Formula; Symmetry; Functional; Remark; Result
interface of GaAs0.875Sb0.125 with In0.25Al0.75As0.75P0.25, coherently strained to (001)-oriented InP; -; ML-HSE06 with spin–orbit coupling; this method failed a lab check; conduction band offset ΔE_c (positive if lower in GaAs0.875Sb0.125) 0.49 eV
Sm2Mn2PtGe2Si; Amm2, #38; ML-r2SCAN; -; E_f -0.86 eV per atom
PbTaO2; P63/mmc, #194; ML-r2SCAN; -; free-carrier plasma frequency 5.96 eV
amorphous Zn58Ga38Mg4 oxide; -; ML-r2SCAN+rVV10; a learned potential made the glass; E-modulus 95 GPa